NaZr2Ta4Bi2 in I4/mmm by ML-r²SCAN => ε2^inter(1.25 eV) 23.1
Sc4MgCu3 in Pmm2 by ML-r²SCAN => ε2^inter(1.25 eV) 23.0
Ta5SiB2 in I4/mcm by ML-r²SCAN => ε2^inter(1.25 eV) 28.3
KYHfCu3Sb3 in P1 by ML-r²SCAN => ε2^inter(1.25 eV) 7.1
Sr₂Mn₄GeSb₃ in Fmmm, no. 69 by ML-r²SCAN => ε2^inter(1.25 eV) 10.6
Zn₁₅SnAs₄ in Pnma, no. 62 by ML-r²SCAN+rVV10 => ε2^inter(1.25 eV) 35.1
Zn3InFe6Ni2 in Pmm2 by ML-r²SCAN => ε2^inter(1.25 eV) 25.6
CoZr₃₂Te₃₁ in Cm, no. 8 by ML-r²SCAN => ε2^inter(1.25 eV) 21.3
Ga₂SeAl in P4/mmm, no. 123 by ML-r²SCAN => ε2^inter(1.25 eV) 32.3
Ta₃CoB₃ in Cmcm, no. 63 by ML-r²SCAN => ε2^inter(1.25 eV) 30.6
Pd₃I₃Zn₂ in P6̄2m, no. 189 by ML-r²SCAN => ε2^inter(1.25 eV) 5.29
Sc5NbRu6 in Immm by ML-r²SCAN => ε2^inter(1.25 eV) 6.6